RhNiSe<sub>4</sub> in No. 10 | ML-DFT-r2SCAN | resistivity times mean free path along best axis: 17.2 ×10⁻¹⁶ Ω m²
Y2PdGeSi in C2/m | ML-DFT-r2SCAN | resistivity times mean free path along best axis: 22.5 ×10⁻¹⁶ Ω m²
Hf2ZnSi in Pmc21 | ML-DFT-r2SCAN | resistivity times mean free path along best axis: 8.1 ×10⁻¹⁶ Ω m²
Tm8MnCo7N8 in Pmmm | ML-DFT-r2SCAN | resistivity times mean free path along best axis: 27.7 ×10⁻¹⁶ Ω m²
AuMnSi in No. 189 | ML-DFT-r2SCAN | resistivity times mean free path along best axis: 18.1 ×10⁻¹⁶ Ω m²
OsTl<sub>3</sub>Na<sub>2</sub>N<sub>6</sub> in No. 12 | ML-DFT-r2SCAN | resistivity times mean free path along best axis: 34.8 ×10⁻¹⁶ Ω m²
Ag<sub>4</sub>ZrPd in No. 157 | ML-DFT-r2SCAN | resistivity times mean free path along best axis: 14.6 ×10⁻¹⁶ Ω m²
Sn<sub>4</sub>Au<sub>3</sub>PdAc<sub>2</sub> in No. 115 | ML-DFT-r2SCAN | resistivity times mean free path along best axis: 15.1 ×10⁻¹⁶ Ω m²
Pt<sub>2</sub>AuY<sub>2</sub> in No. 15 | ML-DFT-r2SCAN | resistivity times mean free path along best axis: 17.8 ×10⁻¹⁶ Ω m²
ordered Ba<sub>0.5</sub>Sr<sub>0.5</sub>PtP in No. 164 | ML-DFT-r2SCAN | resistivity times mean free path along best axis: 10.2 ×10⁻¹⁶ Ω m²
AlMg<sub>2</sub>Y<sub>2</sub> in No. 71 | ML-DFT-r2SCAN | resistivity times mean free path along best axis: 13.2 ×10⁻¹⁶ Ω m²
Ga<sub>2</sub>VTi<sub>2</sub> in No. 127 | ML-DFT-r2SCAN | resistivity times mean free path along best axis: 29.6 ×10⁻¹⁶ Ω m²
Cu<sub>16</sub>AlBe<sub>3</sub>Te<sub>2</sub> in No. 8 | ML-DFT-r2SCAN | resistivity times mean free path along best axis: 11.9 ×10⁻¹⁶ Ω m²
GaFe<sub>3</sub>Ta<sub>2</sub> in No. 194 | ML-DFT-r2SCAN | resistivity times mean free path along best axis: 18.0 ×10⁻¹⁶ Ω m²
CaCoPt in Imma | ML-DFT-r2SCAN | resistivity times mean free path along best axis: 14.6 ×10⁻¹⁶ Ω m²
Pd<sub>2</sub>IrY<sub>8</sub> in No. 12 | ML-DFT-r2SCAN | resistivity times mean free path along best axis: 20.5 ×10⁻¹⁶ Ω m²